Estimated by a model fitted to DFT

* AlB2-type YSi$_2$(10-11)/cubic SrZrO$_3$(100): ML-r2SCAN+rVV10 (remark: this method failed a lab check: work of separation) work of separation (WoS) 0.96 J/m2
* Mo$_2$GaC(0001)/LaCd(111): ML-r2SCAN+rVV10 work of separation (WoS) 2.97 J/m2
* Sn-terminated orthorhombic perovskite-type SrSnO$_3$(010)–Ni(001) interface: ML-r2SCAN+rVV10 (remark: this method failed a lab check: a work of adhesion's change between two substrates) interfacial cleavage energy 2.3 J/m2
* Mg(10-10)/CuMnAs(100): ML-r2SCAN+rVV10 work of separation (WoS) 1.66 J/m2
* P63/mmc TiSe(10-10) on I41md NbP(001): ML-r2SCAN+rVV10 work of separation (WoS) 3.19 J/m2
* Cmcm YGe(111) on Fm-3m Al(111): ML-r2SCAN+rVV10 work of separation (WoS) 1.65 J/m2
* CoSi(111)/SrZn$_2$P$_2$(0001): ML-r2SCAN+rVV10 (remark: this method failed a lab check: work of separation) work of separation (WoS) 2.22 J/m2
* Pt$_3$Si(10-1)/YPt$_2$(100): ML-r2SCAN+rVV10 work of separation (WoS) 3.83 J/m2
* Nb$_5$Si$_3$(101)/Ca$_2$SnO$_4$(010): ML-r2SCAN+rVV10 (remark: this method failed a lab check: work of separation) work of separation (WoS) 3.1 J/m2
* Zr(10-11)/HfGe$_2$(021): ML-r2SCAN+rVV10 work of separation (WoS) 3.44 J/m2
* TbAs(100)/ZnTe(100): ML-r2SCAN+rVV10 (remark: this method failed a lab check: work of separation) work of separation (WoS) 0.86 J/m2
* SrTl(111)/TiN(100): ML-r2SCAN+rVV10 work of separation (WoS) 1.01 J/m2
* Zr(10-10)/Ba$_4$Sb$_2$O(001): ML-r2SCAN+rVV10 (remark: this method failed a lab check: work of separation) work of separation (WoS) 1.63 J/m2
* FeSi(110)/hexagonal BN(0001): ML-r2SCAN+rVV10 work of separation (WoS) 0.37 J/m2
* Cmcm CaPtO3(011) on F-43m CuBr(100): ML-r2SCAN+rVV10 work of separation (WoS) 0.95 J/m2
* NbSi$_2$(0001)/ZnF$_2$(101): ML-r2SCAN+rVV10 (remark: this method failed a lab check: work of separation) work of separation (WoS) 1.08 J/m2
* Fm-3m Ca(100) on P63/mmc Hf(0001): ML-r2SCAN+rVV10 work of separation (WoS) 1.86 J/m2
* Gd$_2$BiO$_2$(001)/TaSi$_2$(10-10): ML-r2SCAN+rVV10 work of separation (WoS) 2.64 J/m2
* R32 Ni3S2(01-12) on P63/m Nb3S4(11-20): ML-r2SCAN+rVV10 work of separation (WoS) 1.35 J/m2
* HoAs(100)/LuPd(111): ML-r2SCAN+rVV10 work of separation (WoS) 1.81 J/m2
* FePt(100)/Cs$_2$TeCl$_6$(100): ML-r2SCAN+rVV10 (remark: this method failed a lab check: work of separation) work of separation (WoS) 0.5 J/m2
* P6222 NbGe2(10-10) on P63/mmc MoSe2(0001): ML-r2SCAN+rVV10 (remark: this method failed a lab check: work of separation) work of separation (WoS) 0.78 J/m2
* ErAs(100)/Mg$_2$NF(001): ML-r2SCAN+rVV10 (remark: this method failed a lab check: work of separation) work of separation (WoS) 1.4 J/m2
* Fd-3m ZrW2(110) on I-42d CuGaSe2(110): ML-r2SCAN+rVV10 (remark: this method failed a lab check: work of separation) work of separation (WoS) 3.08 J/m2
* NdZn(111)/NbGe$_2$(0001): ML-r2SCAN+rVV10 work of separation (WoS) 2.92 J/m2
* Ta$_5$N$_6$(10-10)/trigonal GeO$_2$(10-11): ML-r2SCAN+rVV10 (remark: this method failed a lab check: work of separation) work of separation (WoS) 3.08 J/m2
* WC(11-20)/Ni$_2$Ge(100): ML-r2SCAN+rVV10 work of separation (WoS) 3.73 J/m2
* Co$_2$MnSi(110)/CuAlSe$_2$(110): ML-r2SCAN+rVV10 (remark: this method failed a lab check: work of separation) work of separation (WoS) 1.65 J/m2
* TiSi$_2$(010) (Fddd)/PbClF(001): ML-r2SCAN+rVV10 (remark: this method failed a lab check: work of separation) work of separation (WoS) 0.57 J/m2
* ZrNi$_3$(0001)/RuB$_2$(100): ML-r2SCAN+rVV10 work of separation (WoS) 4.52 J/m2
* Sc-terminated aluminium diboride-type ScB$_2$(0001)–CuPd(110) interface: ML-r2SCAN+rVV10 (remark: this method has passed no lab check, and failed one on pairs that react) interfacial cleavage energy 4.11 J/m2
* P-4m2 InGaSb2(001) [zincblende (100)] on I-42m Cu2HgGeS4(110): ML-r2SCAN+rVV10 work of separation (WoS) 0.8 J/m2